ML estimates for materials that may not exist (not simulated directly):

[ML-r2SCAN+U] SrBiAlO4 in I4mm: c-axis electron effective mass = 1.6 m_e
[ML-DFT (r2SCAN)] SrPdTeO6 in P312: c-axis electron effective mass = 5 m_e
[ML-r2SCAN+rVV10] rhombohedral As2HgRb4 in R-3m: c-axis electron effective mass = 0.24 m_e
[ML-r2SCAN+rVV10] rhombohedral Cl3Re in R-3m: c-axis electron effective mass = 18 m_e
[ML-r2SCAN+rVV10] orthorhombic Be2H18Se7 in Cmc21: c-axis electron effective mass = 1.0 m_e
[ML-r2SCAN+rVV10] orthorhombic Ba5OP2Te in Cmc21: c-axis electron effective mass = 0.4 m_e
[ML-r2SCAN+rVV10] orthorhombic NbRb3S4 in Pnma: c-axis electron effective mass = 3 m_e
[ML-DFT (r2SCAN)] Na2Mg10Zn3GeTe16 in R3m: c-axis electron effective mass = 0.6 m_e